Estimates for ideal, clean interfaces

Pm-3m NbRh3(100) on Fddd Sc2S3(001)
functional: ML-r²SCAN+rVV10
remark: this method failed a lab check: work of separation
interfacial work of separation: 1.94 J/m2